Surrogate-model predictions for known or invented materials (not calculations)

At the ML-r2SCAN+rVV10 and r2SCAN level, KBiTeSe in P63mc shows an intensity of the strongest IR band of 562 km/mol. According to ML-r2SCAN shifted to the HSE06 gap+SOC, Fr2AgBiF6 in Fm-3m has an ideal solar cell efficiency for a 0.5 μm thick absorber with direct absorption only of 0.0 %. According to ML-GW (G0W0 from r2SCAN), FeAs₂ in Pnnm, No. 58 has an estimated SOC-corrected minimum direct gap of 1.00 eV. According to ML-r2SCAN+rVV10 shifted to the HSE06 gap, RbLi₂AcSb₂ in P-3m1, No. 164 has a direct absorption edge (α = 10 μm⁻¹) of 1.99 eV. According to ML-r2SCAN, LaCeN₂I in P2₁/m, No. 11 has an ε_0 − ε_∞ of 13.6. According to ML-r2SCAN, Ba2Ra3Ta5Ga5O25 in P21/c has an α_e of 3.34. At the ML-r2SCAN level, Ca4Pd7Zn6 in Im-3m shows an electronic density of states at the Fermi level N(E_F) of 0.325 per eV per atom. At the ML-r2SCAN+U level, Ni3MoO6 in R-3 shows an energy gain of the FM state over the most stable alternative spin configuration of -13 meV per magnetic atom. According to ML-r2SCAN, HfIr₅Si in P4/mmm, No. 123 has a first (lowest) plasmon energy of 20.5 eV. At the ML-r2SCAN+rVV10 level, Gd2Zr2Bi2P in I4/mmm shows an imaginary dielectric function ε_2 (interband only) at 1.25 eV of 17.4. At the ML-r2SCAN with HSE06 band edges level, P-site O (O_P) in ZnSiAsP in Cc, No. 9 (in the growth that favours it most) (remark: further charges may be stable) shows a formation energy E_f of the defect with charge -1 for a Fermi level at the top of the valence band of 3.75 eV. According to ML-r2SCAN, LuNi₂ in Fd-3m, No. 227 has a reflectivity (650 nm) of 64.2 %.